Surrogate-model predictions

At the estimated HSE06 level, a single N atom replacing Si directly beside a single Br atom replacing Si in c-Si shows a pair binding energy at total charge 0 of 2.67 eV.

At the surrogate HSE06 level, a H interstitial beside Ti replacing a Zr atom in Hf0.5Zr0.5O2 in hafnia's polar orthorhombic form, with Hf and Zr in alternate (001) planes shows a binding energy (positive if they attract) (Ti_Zr(0) + H_i(+1) → Ti_Zr–H_i(+1)) of 0.17 eV.

According to ML-estimated HSE06, one Sn atom in place of a host Si atom and a single Sr atom replacing Si side by side in β-Si3N4 has an energy lowering upon pairing, Sn_Si(0) + Sr_Si(-1) → Sn_Si–Sr_Si(-1) of 0.18 eV.

At the surrogate HSE06 level, one Ge atom in place of a host Al atom adjacent to C on the O sublattice in θ-Al2O3 (remark: shallow levels aren't counted) shows a (+4/+3) level measured from the valence band maximum of 0.87 eV.

According to estimated HSE06, a nearest-neighbor pair of a P_O substitution and aluminum at a magnesium site in rock-salt MgO has a binding energy (positive if they attract) (Al_Mg(+1) + P_O(+1) → Al_Mg–P_O(+2)) of -0.08 eV.

At the surrogate HSE06 level, the Be interstitial adjacent to the S monovacancy in tungstenite (WS2) (P63/mmc) (remark: shallow levels aren't counted) shows a ε(0/-1) referenced to the valence band edge of 1.5 eV.

At the surrogate HSE06 level, the nearest-neighbour pair of interstitial Li and one Br atom in place of a host As atom in zinc-blende AlAs (F-43m) (remark: shallow levels aren't counted) shows a +3/+1 thermodynamic level (from VBM) of 0.97 eV.

At the ML-HSE06 level, the Sn_Sc-Ti_Sc pair in cubic Sc2O3 (Ia-3) (remark: shallow levels aren't counted) shows a transition level above valence band (-1/-2) of 5.21 eV.

At the ML-HSE06 level, La in place of one Hf atom paired with a F interstitial in monoclinic HfO2 (P21/c) (remark: shallow levels aren't counted) shows a +1/0 charge-state transition energy above the VBM of 0.41 eV.

According to ML-r2SCAN, the -2 state of Zn-site Sr with an adjacent Zn vacancy in ZnO (P63mc) (wurtzite) has a rate-limiting migration barrier of 1.48 eV.

At the estimated HSE06 level, Ge replacing a Ga atom paired with Nb substituting for Ga in beta-Ga2O3 (C2/m) shows a reaction energy gain for Ge_Ga(+1) + Nb_Ga(+2) → Ge_Ga–Nb_Ga(+3) of -0.61 eV.

At the ML-predicted HSE06 level, the Se_Ge-Co_i pair in zinc-blende SiGe (F-43m) (an ordered alloy) shows a neutral-state association energy of 0.61 eV.

According to estimated r2SCAN, S substituting Au and migrating via a Au vacancy in fcc Au has a hopping barrier for long-range diffusion of 0.29 eV.

According to ML-HSE06, Lu substituting for In as a nearest neighbour of In at an interstitial site in cubic InP (F-43m) (remark: shallow levels aren't counted) has a (+3/+1) level measured from the valence band maximum of 0.68 eV.

At the ML-HSE06 level, the C_Ge-K_i complex in diamond-cubic Ge (Fd-3m) shows a complex binding energy with E_F at the valence band's top of -0.05 eV.

At the surrogate r2SCAN level, interstitial Cr diffusion in BAs (F-43m) (zinc-blende, charge +2) shows a migration barrier of 2.15 eV.

According to ML-predicted HSE06, tungsten in place of one aluminum atom next to zirconium at an aluminum site in wurtzite AlN (remark: shallow levels aren't counted) has a +1/0 transition level relative to the CBM (downward) of 1.61 eV.

At the ML-estimated HSE06 level, substitutional Na on the Si site in the first coordination shell of a single Mn atom replacing Si in sinoite (Si2N2O) shows a binding energy (positive if they attract) (between neutral defects) of 1.54 eV.

At the ML-estimated HSE06 level, Si occupying one Hf site next to As occupying one Hf site in HfSiO4 (I41/amd) shows a binding energy (positive if they attract) (As_Hf(-3) + Si_Hf(-2) → As_Hf–Si_Hf(-5)) of -0.92 eV.

According to surrogate HSE06, F on O's site next to Fe on Ti's site in rutile TiO2 (P42/mnm) has a fixed-charge binding energy for F_O(0) + Fe_Ti(-1) → F_O–Fe_Ti(-1) of 0.16 eV.

At the ML-estimated HSE06 level, substitutional Sn on the Si sublattice paired with an Y_C substitution in 4H-SiC (P63mc) shows a binding energy of the -1 complex of 0.08 eV.

According to surrogate HSE06, the S_O substitutional defect in the first coordination shell of Na substituting for Y in bixbyite Y2O3 (remark: shallow levels aren't counted) has a thermodynamic charge transition level (0/-2) from the valence band of 2.51 eV.

According to ML-HSE06, an extra O atom between lattice sites and substitutional Mg on the Ge site on neighbouring sites in quartz-type GeO2 (remark: shallow levels aren't counted) has a -1/-2 level relative to the VBM of 3.9 eV.

According to estimated HSE06, Hf on In's site next to Nb on Ga's site in crystalline InGaZnO4, with Ga and Zn ordered in rows has a E_B (neutral) of -0.32 eV.

At the ML-r2SCAN level, mobile interstitial Re, q = +1 in BN (F-43m) (zinc-blende) shows a long-range migration barrier of 2.13 eV.

At the ML-predicted r2SCAN level, Zn atom at an interstitial site in charge state 0 in diamond shows a rate-limiting migration barrier of 2.17 eV.

At the surrogate HSE06 level, W substituting for Zr and Si substituting for Zr side by side in monoclinic ZrO2 shows a fixed-charge binding energy for Si_Zr(-1) + W_Zr(0) → Si_Zr–W_Zr(-1) of 0.12 eV.

At the estimated HSE06 level, a complex of Na occupying one Ga site and interstitial C at nearest-neighbour separation in wurtzite GaN (remark: shallow levels aren't counted) shows a +1/0 charge-state transition energy above the VBM of 0.47 eV.

According to estimated HSE06, the In_Ca-K_Ca complex in fluorite CaF2 (remark: shallow levels aren't counted) has a transition level above valence band (0/-2) of 8.13 eV.

At the surrogate HSE06 level, the Sc-on-Sn substitution and Fe at a site normally held by Sn on neighbouring sites in romarchite (SnO) (remark: shallow levels aren't counted) shows a E(+1/0) − E_VBM of 0.09 eV.

At the ML-estimated HSE06 level, the P_Si-Sb_Si pair in α-quartz SiO2 shows a reaction energy gain for P_Si(+1) + Sb_Si(+1) → P_Si–Sb_Si(+2) of -0.9 eV.

At the surrogate HSE06 level, As in place of one Ti atom paired with a Sn_Sr substitution in antiferrodistortive SrTiO3 shows a pair binding energy (As_Ti(+1) + Sn_Sr(+2) → As_Ti–Sn_Sr(+3)) of 0.11 eV.